Calculated results with some random noise added

{"compound": "α-quartz SiO2", "system": "one S atom in place of a host O atom next to the K_i defect", "method": "approximate HSE06", "remark": "the host may rearrange around S_O–K_i(0)", "binding energy of the neutral pair [eV]": 0.85}